ML estimates for possibly hypothetical materials (not simulated directly).

When the Cr(110)/CdF2(111) (fluorite structure) interface is calculated with ML-r²SCAN+rVV10 (remark: this method failed a lab check), the work of separation is 1.64 J/m².
When Os(0001) on V2C(111) (ζ-Fe2N structure) is calculated with ML-r²SCAN+rVV10 (remark: this method failed a lab check), the work of separation is 4.48 J/m².
We ran ML-r²SCAN+rVV10 on Ru(0001) on CoSi2(111) (fluorite structure) (remark: this method failed a lab check) and found that its work of separation is 4.46 J/m².
We ran ML-r²SCAN+rVV10 on Cu3Au(111) on Pd2Si(0001) (Fe2P structure) (remark: this method failed a lab check) and found that its work of separation is 2.76 J/m².